Estimates from a network trained on simulations for real and hypothetical materials:

crystal & theory & remark & result \\
\hline
amorphous Sb12Si8As74S6 & ML-r2SCAN+D3 & a learned potential made the glass & estimated band gap E_g excluding band-tail states 1.3 eV \\
melt-quenched amorphous TiSiOx (Ti:Si = 70:30) & ML-hybrid DFT (HSE06) & a learned potential made the glass & estimated E_g including tail states 4.1 eV \\
melt-quenched amorphous Ge–As–Sb–Se–S (34 at.% Ge, 30 at.% As, 13 at.% Sb, 7 at.% Se and 16 at.% S) & ML-r2SCAN+D3 & a learned potential made the glass & estimated band gap E_g excluding band-tail states 1.2 eV \\
melt-quenched amorphous Ga–Ge–Sb–Te (13 at.% Ga, 6 at.% Ge, 9 at.% Sb and 72 at.% Te) & ML-hybrid DFT (HSE06) & a learned potential made the glass & estimated band gap E_g excluding band-tail states 1.3 eV \\
melt-quenched amorphous aluminum silicon oxynitride (Al₀.₅₄Si₀.₄₆O₁.₂₅₈N₀.₃₁₅) & ML-hybrid DFT (HSE06) & a learned potential made the glass & estimated E_g including tail states 4.6 eV \\
amorphous Mg56Si44 oxynitride with 22% N & ML-hybrid DFT (HSE06) & a learned potential made the glass & estimated E_g including tail states 4.2 eV \\
amorphous Y81Al19 oxide & ML-DFT (r2SCAN) & a learned potential made the glass & estimated E_g including tail states 4.0 eV \\
melt-quenched amorphous Ge–Sb–Te (40 at.% Ge, 18 at.% Sb and 42 at.% Te) & ML-r2SCAN+D3 & a learned potential made the glass & estimated band gap E_g excluding band-tail states 0.9 eV \\